ML-r2SCAN, quasi-harmonic to first order gives monoclinic Na4K2Ge2O7 [P2_1] a mean linear thermal expansion at 300 K by r2SCAN of 21.1 10⁻⁶/K.

ML-r²SCAN gives triclinic Li14Cs7Ge2H21N2O22 [P-1] a mean linear thermal expansion at 300 K of 26.0 ppm/K.

ML-r²SCAN predicts that triclinic Nb3TaK2O11 [P1] has a mean linear thermal expansion at 300 K of 7.8 ppm/K.

ML-r2SCAN, quasi-harmonic to first order gives tetragonal Au2Er2Sc2SiAl [P-4m2] a mean linear thermal expansion at 300 K by r2SCAN of 12.2 10⁻⁶/K.

ML-r2SCAN+rVV10 gives SnGe7Te8 [R3m] a mean linear thermal expansion at 300 K of 13.5 ppm/K.

ML-r2SCAN, quasi-harmonic to first order gives tetragonal La2CaBaO2F6 [P4mm] a mean linear thermal expansion at 300 K by r2SCAN of 17.3 10⁻⁶/K.

ML-r2SCAN, quasi-harmonic to first order gives monoclinic Bi3AsTe3S3 [Cm] a mean linear thermal expansion at 300 K by r2SCAN of 18.0 10⁻⁶/K.

ML-r²SCAN predicts that PbMg2(SrO3)2 [P212121] has a mean linear thermal expansion at 300 K of 11.6 ppm/K.

ML-r2SCAN, quasi-harmonic to first order gives NdScCd15Pt [P4/mmm] a mean linear thermal expansion at 300 K by r2SCAN of 19.5 10⁻⁶/K.

ML-r2SCAN, quasi-harmonic to first order predicts that hexagonal SiBi3Se3N [P-6m2] has a mean linear thermal expansion at 300 K by r2SCAN of 15.9 10⁻⁶/K.

ML-r²SCAN gives orthorhombic ordered VGe0.25Si1.75 [I2_12_12_1] a mean linear thermal expansion at 300 K of 8.6 ppm/K.

ML-r²SCAN gives monoclinic Cd4Hf2CeO10 [C2/m] a mean linear thermal expansion at 300 K of 6.8 ppm/K.

ML-r2SCAN, quasi-harmonic to first order predicts that tetragonal Ga2Cr6C [P4/mmm] has a mean linear thermal expansion at 300 K by r2SCAN of 10.5 10⁻⁶/K.

ML-r2SCAN, quasi-harmonic to first order predicts that monoclinic C36H36N2O3Zn [C2] has a mean linear thermal expansion at 300 K by r2SCAN of 21.6 10⁻⁶/K.

ML-r²SCAN predicts that SrLu2O4 [R-3c] has a mean linear thermal expansion at 300 K of 8.8 ppm/K.

ML-r2SCAN, quasi-harmonic to first order predicts that trigonal MnVTiC [P-3m1] has a mean linear thermal expansion at 300 K by r2SCAN of 7.5 10⁻⁶/K.

ML-r2SCAN, quasi-harmonic to first order predicts that cubic TiSr6O8 [Fm-3m] has a mean linear thermal expansion at 300 K by r2SCAN of 12.1 10⁻⁶/K.

ML-r2SCAN+rVV10 gives orthorhombic BeZnTe2 [Pmn2_1] a mean linear thermal expansion at 300 K of 8.6 ppm/K.

ML-r2SCAN, quasi-harmonic to first order predicts that monoclinic Nb2ThCaO8 [C2] has a mean linear thermal expansion at 300 K by r2SCAN of 11.8 10⁻⁶/K.

ML-r2SCAN, quasi-harmonic to first order gives KSi [P-43n] a mean linear thermal expansion at 300 K by r2SCAN of 28.4 10⁻⁶/K.

ML-r2SCAN, quasi-harmonic to first order gives monoclinic Ag4Sr3Ba2 [P2_1/c] a mean linear thermal expansion at 300 K by r2SCAN of 18.8 10⁻⁶/K.

ML-r2SCAN+rVV10 predicts that ZnSiAg2Te2O2 [P-1] has a mean linear thermal expansion at 300 K of 13.1 ppm/K.

ML-r2SCAN+U gives rhombohedral V9LaPoO25 [R-3c] a mean linear thermal expansion at 300 K of 5.5 ppm/K.

ML-r²SCAN gives orthorhombic Ta2NbInTe8Os2 [Pmn2_1] a mean linear thermal expansion at 300 K of 9.4 ppm/K.

ML-r2SCAN, quasi-harmonic to first order gives trigonal Ru2Ag [P3_121] a mean linear thermal expansion at 300 K by r2SCAN of 10.7 10⁻⁶/K.

ML-r2SCAN, quasi-harmonic to first order predicts that orthorhombic Ag5Pt5Ba2 [Pmmm] has a mean linear thermal expansion at 300 K by r2SCAN of 13.4 10⁻⁶/K.

ML-r²SCAN predicts that orthorhombic NiHfSi [Pnma] has a mean linear thermal expansion at 300 K of 8.2 ppm/K.

ML-r²SCAN predicts that orthorhombic NiZnGe [Pnma] has a mean linear thermal expansion at 300 K of 16.0 ppm/K.

ML-r2SCAN, quasi-harmonic to first order gives Na6GaAs3 [P-1] a mean linear thermal expansion at 300 K by r2SCAN of 29.1 10⁻⁶/K.

ML-r2SCAN+rVV10 gives hexagonal gallium(II) sulfide [P6_3/mmc] a mean linear thermal expansion at 300 K of 9.4 ppm/K.

ML-r²SCAN predicts that Y5Ir2Se12 [C2/m] has a mean linear thermal expansion at 300 K of 10.3 ppm/K.

ML-r2SCAN, quasi-harmonic to first order gives monoclinic NiBBi [Pc] a mean linear thermal expansion at 300 K by r2SCAN of 13.1 10⁻⁶/K.